cubic CoAl (110) on top of zinc-blende BN (111)B, coincidence cell 3
functional: ML-r2SCAN+rVV10 with HSE06 band edges
remark: this method failed a lab check
hole barrier: 2.22 eV

ZnLi2Ge [No. 63]
functional: ML-DFT-r2SCAN
states at the Fermi level: 0.105 per eV per atom

Mn24LaCa3P14 [No. 10]
functional: ML-DFT-r2SCAN
largest spin moment within a sphere: 3.59 μB

RhLaSr2O6 [No. 225]
functional: ML-DFT-r2SCAN
absorption of a small sphere in water (400 to 700 nm): 6.65 μm²/μm³

AlAs [No. 186], native As interstitial, at the allowed chemical potentials that minimize its formation energy
functional: ML-r2SCAN with HSE06 band edges
remark: further charges may be stable
formation energy with Fermi level at valence band top (charge 0): 3.30 eV

Ca8Cu2TePt5 [No. 65]
functional: ML-DFT-r2SCAN
colour CIELAB (L*): 80.2

CdYO2Cl [No. 11]
functional: ML-r2SCAN+rVV10
cohesive energy: 5.13 eV/atom

Ho2BaS4 [Pnma], at 300 K
functional: ML-DFT-r2SCAN
median speed (heat carriers): 2.18 km/s

NiLa2Ba2Se2O12 [No. 148]
functional: ML-r2SCAN+U
Debye temperature: 421 K

Fm-3m Rb2O(100) on R-3m RbSmO2(0001)
functional: ML-r2SCAN+rVV10 with HSE06 band edges
remark: 4f levels left out
conduction offset (film less substrate): -1.13 eV

Pd4NiCu2MnS8 [No. 123]
functional: ML-DFT-r2SCAN
resistivity times mean free path along worst axis: 55 ×10⁻¹⁶ Ω m²

Bi4Ni4Hf3 [No. 121], Ge incorporated on the Bi sublattice, at the allowed chemical potentials that minimize its formation energy
functional: ML-r2SCAN with HSE06 band edges
remark: further charges may be stable
formation energy with Fermi level at valence band top (charge +2): 1.42 eV